{"formula": "Tl3BaCdTa3O14", "sg": "R-3m", "case": "(10-11) face, from the bulk band edges", "xc": "ML-DFT-HSE06", "ionization potential [eV]": 7.16}
{"formula": "LaSrSc2S4", "sg": "P2/m", "xc": "ML-DFT-r2SCAN", "formation energy [eV/atom]": -2.21}
{"formula": "amorphous Si68B25Ca7 oxynitride with 19% N", "xc": "ML-r2SCAN+rVV10", "remark": "a learned potential made the glass", "Young's modulus [GPa]": 75}
{"formula": "LiMn8Al2Ni10Pt14", "sg": "R3m", "xc": "ML-DFT-r2SCAN", "formation energy [eV/atom]": -0.50}
{"formula": "Sc4SiTe2Se", "sg": "P2/m", "xc": "ML-DFT-r2SCAN", "predicted band gap [eV]": 0.00}
{"formula": "I4/mcm CoSn2(110) on F-43m SiC(100)", "xc": "ML-r2SCAN+rVV10", "remark": "this method failed a lab check", "work of separation [J/m²]": 3.35}
{"formula": "Ru2GaN", "sg": "Pnma", "xc": "ML-r2SCAN+rVV10", "plasma frequency [eV]": 3.44}
{"formula": "Al0.9375Ga0.0625Sb/In0.9375Al0.0625As on InP(001)", "xc": "ML-HSE06+SOC", "remark": "this method failed a lab check", "electron barrier from the first layer into the second [eV]": -0.96}
{"formula": "amorphous Ge–As–Se (17 at.% Ge, 48 at.% As and 35 at.% Se)", "xc": "ML-r2SCAN+rVV10", "remark": "a learned potential made the glass", "Young's modulus [GPa]": 22.6}
{"formula": "SrY8ZrRe2O20", "sg": "P4/mbm", "xc": "ML-DFT-r2SCAN", "predicted band gap [eV]": 0.37}
{"formula": "amorphous yttrium hafnium titanium zirconium oxide (Hf/(Y+Hf+Ti+Zr) = 0.26, Ti/(Y+Hf+Ti+Zr) = 0.23, Zr/(Y+Hf+Ti+Zr) = 0.08)", "xc": "ML-r2SCAN+rVV10", "remark": "a learned potential made the glass", "density [g/cm³]": 6.14}
{"formula": "Tl3WF7", "sg": "R3m", "xc": "ML-DFT-HSE06", "electronic permittivity": 3.24}
{"formula": "amorphous hafnium niobium aluminum zirconium oxide (Nb/(Hf+Nb+Al+Zr) = 0.23, Al/(Hf+Nb+Al+Zr) = 0.18, Zr/(Hf+Nb+Al+Zr) = 0.16)", "xc": "ML-r2SCAN with HSE06's shift", "remark": "a learned potential made the glass; this method failed a lab check", "predicted Tauc gap [eV]": 4.42}
{"formula": "Rb2Hg3S4", "sg": "Ibam", "case": "neutral S vacancy (V_S), sulfur chemical potential at its upper limit", "xc": "ML-DFT-r2SCAN", "formation energy [eV]": 1.28}
{"formula": "Ba2BiScS5", "sg": "Pnma", "xc": "ML-r2SCAN+rVV10", "electron effective mass [m_e]": 0.87}
{"formula": "LaGa(BO3)2", "sg": "R-3", "xc": "ML-DFT-r2SCAN", "shear modulus [GPa]": 55}
{"formula": "BaZrO3", "sg": "I4/mcm", "case": "(101) face, from the bulk band edges", "xc": "ML-DFT-HSE06", "ionization potential [eV]": 6.64}
{"formula": "amorphous Zn–Zr–N (71 at.% Zn, 5 at.% Zr and 24 at.% N)", "xc": "ML-DFT-r2SCAN", "remark": "a learned potential made the glass", "formation energy [eV/atom]": -0.08}
{"formula": "Ag6Mo2O9", "sg": "R-3m", "xc": "ML-DFT-r2SCAN", "remark": "without LO-TO splitting", "highest zone-center phonon [cm-1]": 850}
{"formula": "NiSi2(111)/ML arsenene", "xc": "ML-r2SCAN+rVV10 with HSE06 band edges", "remark": "this method failed a lab check", "electron barrier [eV]": 0.75}
{"formula": "Ca2MgZnN", "sg": "P4/mmm", "case": "(112) surface", "xc": "ML-DFT-r2SCAN", "work function [eV]": 2.77}
{"formula": "cubic Nb(100)/monoclinic Cu2SiS3(010) interface", "xc": "ML-r2SCAN+rVV10 with HSE06 band edges", "remark": "this method failed a lab check", "electron barrier [eV]": 1.36}
{"formula": "La2YSi3N6F3", "sg": "P2_1/m", "xc": "ML-DFT-HSE06", "electronic permittivity": 4.22}
{"formula": "Sm3Rh4Zn", "sg": "R-3m", "xc": "ML-DFT-r2SCAN", "bulk modulus [GPa]": 121}
{"formula": "amorphous S42Ti29Al29 oxide", "xc": "ML-DFT-r2SCAN", "remark": "a learned potential made the glass", "formation energy [eV/atom]": -2.67}
{"formula": "amorphous Ge77Sn23 oxide", "xc": "ML-r2SCAN+rVV10", "remark": "a learned potential made the glass", "density [g/cm³]": 4.33}
{"formula": "polar orthorhombic hafnia-type ZrO2(110)/Li(110) interface", "xc": "ML-r2SCAN+rVV10", "remark": "this method failed a lab check", "work of separation [J/m²]": 1.64}
{"formula": "Cr(110) on Ti-ended PbTiO3(100) (tetragonal perovskite structure)", "xc": "ML-r2SCAN+rVV10 with HSE06 band edges", "electron barrier [eV]": 0.23}
{"formula": "K6Tl4Si5F30", "sg": "I-4", "case": "F vacancy", "xc": "ML-DFT-HSE06", "remark": "further charges may be stable", "transition level above valence band (+1/0) [eV]": 4.44}
{"formula": "cubic Pt(100)/orthorhombic TlI(010) interface", "xc": "ML-r2SCAN+rVV10 with HSE06 band edges", "remark": "this method failed a lab check", "electron barrier [eV]": 0.94}
{"formula": "Rb2MgO2", "sg": "Ibam", "xc": "ML-r2SCAN+rVV10", "predicted band gap [eV]": 3.08}
{"formula": "amorphous Ge45Y30Al25 oxide", "xc": "ML-r2SCAN+rVV10", "remark": "a learned potential made the glass", "density [g/cm³]": 4.44}